| formula | method | remark | formation energy [eV/atom] |
|---|---|---|---|
| amorphous Si48In25Se27 | ML-r²SCAN+rVV10 | a learned potential made the glass | -0.14 |
| amorphous As0.43Sb0.15Te0.11Se0.31 | ML-r²SCAN+rVV10 | a learned potential made the glass | 0.01 |